Estimates from a network trained on simulations for materials that may not exist:

AlAs (#216), V(Al), in the growth that favours it most
functional: ML-r2SCAN+rVV10 with HSE06 band edges
remark: further charges may be stable
formation energy with Fermi level in mid gap: 2.8 eV

Zr2TaTl2AsO11 (P1)
functional: ML-DFT-r2SCAN
shear modulus: 53 GPa

ScNi2B (#62), (101) face
functional: ML-DFT-r2SCAN
work function: 3.1 eV

SrPdO2 (#225)
functional: ML-DFT-HSE06
predicted band gap: 2.1 eV

CH6Cl6N3Sb (#14)
functional: ML-r2SCAN+rVV10
hole mass: 7 m_e

glassy GeSiSrOxNy (Ge:Si:Sr = 52:40:8, O:N = 74:26)
functional: ML-DFT-r2SCAN
remark: a learned potential made the glass
static dielectric constant: 8

CaO(100) (Fm-3m) deposited on PbSe(100) (Fm-3m)
functional: ML-r2SCAN+rVV10 with HSE06 band edges
valence offset (film less substrate): -1.8 eV

ordered Al0.5Ga0.5PSeS3 (#43), (120) face, from the bulk band edges
functional: ML-r2SCAN+rVV10
ionization potential: 6.5 eV

V3GaAl (#12), one gallium and one vanadium atom with their lattice sites swapped, charge: 0
functional: ML-DFT-r2SCAN
energy to exchange two nearby atoms: 1.0 eV

La3Zn9RhPb2 (#71)
functional: ML-DFT-r2SCAN
plasma frequency: 3.0 eV

MoLi15Be16 (Fm-3m)
functional: ML-DFT-PBEsol
bulk modulus: 47 GPa

Rb2KPuI6 (#14)
functional: ML-DFT-HSE06
predicted band gap: 3.2 eV

BeCu on ZnO(000-1)
functional: ML-DFT-r2SCAN
interface energy: -2.6 J/m²

CaMgAl (Amm2)
functional: ML-DFT-r2SCAN
bulk modulus: 43 GPa

Ni3P(110) (I-4)/AlN(0001)A (P6_3mc) contact
functional: ML-r2SCAN+rVV10 with HSE06 band edges
remark: this method failed a lab check
electron barrier: 3.0 eV

Li2SbTe2 (#2)
functional: ML-DFT-HSE06
predicted band gap: 1.0 eV

non-crystalline (La2O3)0.199(TiO2)0.37(Ta2O5)0.171(SiO2)0.26
functional: an ML model of a learned potential
density: 5.5 g/cm³

Cu4La2Nd2Mg3NiTa4O24 (#2)
functional: ML-r2SCAN, with HSE06's ε∞
static dielectric constant: 27

TaW2Ni (#129)
functional: ML-r2SCAN, quasi-harmonic to first order
mean linear thermal expansion at 300 K by r2SCAN: 6 10⁻⁶/K

C7F7N3OS (P-1)
functional: ML-r2SCAN+rVV10
hole mass: 8 m_e

Ca0.5Pb0.5HfO3/Sr0.5Pb0.5HfO3 on K0.5Ag0.5NbO3(001)
functional: an ML model of a dielectric-dependent hybrid + SOC
remark: this method failed a lab check
electron barrier from the first layer into the second: -0.7 eV

Hf3BN2 (#63), (131) face
functional: ML-RPBE
adsorption energy of Cl by RPBE: -2.4 eV

non-crystalline Si0.62La0.38O1.25N0.373
functional: ML-DFT-HSE06
remark: a learned potential made the glass
predicted gap with tail states: 4.5 eV

a-SiO2/a-HfO2 interface with Bi–Al oxide interlayer (cation ratio 75:25)
functional: ML-DFT-r2SCAN
remark: a learned potential made the glass; this method failed a lab check; the HfO2 is largely crystalline
threshold shift: -0.58 V

Ga3Si4H3 (#36)
functional: ML-HSEsol
electronic permittivity: 9

Mo3Ta on amorphous Al2O3 with 4.5 O/nm² between them
functional: ML-DFT-r2SCAN
remark: a learned potential made the glass
unrelaxed work of separation: 2.2 J/m²

C6H6S6 (#12), V(S)⁰, S-rich
functional: ML-DFT-r2SCAN
formation energy: 0.7 eV

Mo4PN2O (#187)
functional: ML-DFT-r2SCAN
shear modulus: 136 GPa

Mg(0001)/MgF2(110) (rutile type) interface
functional: ML-r2SCAN+rVV10 with HSE06 band edges
electron barrier: 2.0 eV

1L MoTe2/Mo(100) interface
functional: ML-r2SCAN+rVV10
unrelaxed work of separation: 2.1 J/m²

Cu2SiTe3 (#9), H(i)
functional: an ML model of the study of a defect (r2SCAN, against HSE06's band edges)
remark: further charges may be stable
defect's formation energy in mid-gap, under the growth that favours it: 1.1 eV

non-crystalline Zr0.64Y0.36O0.39N0.954
functional: ML-r2SCAN with HSE06's shift
remark: a learned potential made the glass; this method failed a lab check
predicted Tauc gap: 2.8 eV